| Formula | Method | Remark | Result |
|---|---|---|---|
| ErAu/ZnO(000-1) metal-semiconductor junction | ML-r²SCAN with HSE06 band edges | this method failed a lab check; 4f levels left out | electron barrier height -0.1 eV |
| Ga3Ti on amorphous HfO2 | ML-r2SCAN | a learned potential made the glass; this method failed a lab check | effective workfunction Φ_eff 3.9 eV |
| amorphous Sb69Ti31 oxynitride with 34% N | ML-r2SCAN | a learned potential made the glass | estimated band gap (tail states included) 1.9 eV |
| I-42d CuGaTe2(110) on P-4m2 Ga2AsP(100) [zincblende (110)] | ML-r²SCAN+rVV10 with HSE06 band edges | - | valence-band offset (CuGaTe2 minus Ga2AsP) 0.3 eV |